These calculated values have been blurred a little, so none is exact

Crystal & Space group & System & Theory & E$_{b}$ for Ba$_{\mathrm{Hf}}^{-2}$ + Ta$_{\mathrm{Hf}}^{0}$ → (Ba$_{\mathrm{Hf}}$-Ta$_{\mathrm{Hf}}$)$^{-2}$ (positive = bound) [eV] \\
\hline
monoclinic HfO2 & P21/c & Ba on Hf's site next to Ta on Hf's site & approximate DFT-HSE06 & 0.09 \\